Estimated by a model fitted to DFT

With ML-predicted HSE06 hybrid DFT, we obtain for rhenium at the hafnium position neighboring tellurium at the oxygen position in polar orthorhombic HfO2 (space group #29) a complex binding energy for n-type limit, EF = Ec (positive means attraction) of 0.52 eV. With ML-HSE06 hybrid DFT, we obtain for hafnium at the gallium position neighboring niobium at the gallium position in hexagonal GaN a complex binding energy for Hf_Ga^• + Nb_Ga^•• -> (Hf_Ga-Nb_Ga)^••• (positive means attraction) of -0.79 eV.